# Surrogate-model predictions

SrMn(C3H2O4)2·4H2O (space group C2/c), (10-1) surface
functional: ML-r2SCAN+U+rVV10
ionization potential (IP): 5.43 eV

a-Ga9Ge40As18S33
functional: ML-r2SCAN+rVV10
remark: a learned potential made the glass
volumetric mass density: 4.22 g/cm³

Zr3ZnO(130) (space group Cmcm, #63)
functional: ML-r2SCAN meta-GGA
electron work function: 3.71 eV

interface of GaAs1−xPx (x = 0.0625) with Al0.9375Ga0.0625As0.375P0.625 grown on Si(110)
functional: ML-HSE06 with spin–orbit coupling
remark: this method failed a lab check
hole barrier from GaAs0.9375P0.0625 into Al0.9375Ga0.0625As0.375P0.625: 0.93 eV

Mo3N4(312) (space group C2/c, #15)
functional: ML-r2SCAN meta-GGA
electron work function: 4.47 eV

ThTa3Fe3Ni2Sn (space group P-421m, #113)
functional: ML-r2SCAN meta-GGA
enthalpy of formation: -0.12 eV atom⁻¹

Bi3YSe6(001) (space group P21/m, #11)
functional: ML-r2SCAN+rVV10
surface energy: 0.39 J/m^2

SrCa7Cd8O16 (space group Cm, #8)
functional: ML-r2SCAN meta-GGA
estimated band-gap energy: 1.95 eV

amorphous N38Hf33C21B8 at 2.983 g/cm³
functional: ML-r2SCAN+rVV10
remark: a learned potential made the glass
E_form: -1.03 eV atom⁻¹

In2SnHg3Te4Se3 (space group Cm, #8)
functional: ML-HSE06 with spin-orbit coupling where it matters, averaged at 300 K, over all directions
direction-averaged hole mass from HSE06: 0.40 m₀

ReFeB4 (space group Pmma), (100) surface
functional: ML-r2SCAN meta-GGA
electron work function: 4.97 eV

Ni(BrO3)2(111) (space group Pa-3, #205)
functional: ML-r2SCAN+U+rVV10
surface energy: 0.53 J/m^2